Machine-learning estimates, not calculations

We ran surrogate r2SCAN+rVV10 on Ti5Se4(100) deposited on AlSb(110) (remark: this method failed a lab check: work of separation) and found that its work of separation is 0.44 J/m². We ran surrogate r2SCAN+rVV10 on zinc blende-type BN(110) with a TiN(001) overlayer (remark: this method failed its lab check) and found that its work of separation is 1.06 J/m². We ran surrogate r2SCAN+rVV10 on Pm-3m NbIr3(110) on Pm-3m ScAl3(100) and found that its work of separation is 5.58 J/m². We ran surrogate r2SCAN+rVV10 on TbZn(110) deposited on cubic CdS(110) (remark: this method failed a lab check: work of separation) and found that its work of separation is 1.84 J/m². We ran surrogate r2SCAN+rVV10 on Ba2PdF6(100) deposited on CaTiO3(010) and found that its work of separation is 1.27 J/m². When hexagonal GaN(11-20) deposited on BiFeO3(11-20) is calculated with surrogate r2SCAN+rVV10, the work of separation is 1.82 J/m². When Ta2GaC(0001) deposited on NaF(100) is calculated with surrogate r2SCAN+rVV10 (remark: this method failed a lab check: work of separation), the work of separation is 0.44 J/m². When GdNbO4(22-1) deposited on CeO2(111) is calculated with surrogate r2SCAN+rVV10, the work of separation is 1.5 J/m². We ran surrogate r2SCAN+rVV10 on LaMg(110) deposited on Ir(111) and found that its work of separation is 4.01 J/m². We ran surrogate r2SCAN+rVV10 on Pm-3m CoAl(110) on Fm-3m Au(110) and found that its work of separation is 3.14 J/m². We ran surrogate r2SCAN+rVV10 on Pmmn Cu3Ge(001) on Pmmn Cu3Al(021) and found that its work of separation is 3.12 J/m². We ran surrogate r2SCAN+rVV10 on MoB2(01−12) with an Os(0001) overlayer (remark: this method has passed no lab check, and failed one on pairs that react) and found that its work of separation is 4.07 J/m². When BiOCl(001) deposited on BeTe(110) is calculated with surrogate r2SCAN+rVV10, the work of separation is 0.22 J/m². When PdGa(100) deposited on PbF2(111) is calculated with surrogate r2SCAN+rVV10 (remark: this method failed a lab check: work of separation), the work of separation is 0.56 J/m². We ran surrogate r2SCAN+rVV10 on TaC(100) deposited on LaSn3(100) and found that its work of separation is 1.49 J/m². We ran surrogate r2SCAN+rVV10 on Pm-3m LaMg(110) on P6/mmm TaB2(10-11) and found that its work of separation is 2.63 J/m².